Formula  Method  Remark  Work of separation (WoS) [J/m2]
cubic potassium nickel trifluoride (100)/cubic lanthanum phosphide (100) stack  ML-r²SCAN+rVV10  this method failed a lab check  1.49